Estimates, from a fitted model

ML-estimated formation enthalpy per atom [eV per atom]
GeNa₂Se₄Zn (#82): -0.86
GaO2: -1.75
ClInO: -1.70
SrCe₀.₉₆Y₀.₀₄O₂.₉₇₅: -3.53
AgBrF₂O₂ (#29): -0.56
NO₃Rb₃W: -1.78
AlBaFO₄Si: -3.56
MoO₅Sr₂: -2.81
WSO5: -1.70
Br₂HI₃La₂O₁₀: -1.52
Cl₂Cs: -1.56
TiMn3Al6Ir: -0.46
F₉LaSn₃: -2.96
Br₄NdRuSe: -1.30
Ga₃Rb₂: -0.21
Bi₂O₇Sn₂: -1.66
Al4In9Se9: -0.58
CoKO₈Te₂ (#12): -1.35
Ba₄NaNb₃O₁₂: -3.14
ClCsF₂O₂: -1.13
P₃Pt₅ (#62): -0.48
F₄FeLi: -2.77
NPd₂: 0.15
RbTbPd3: -0.56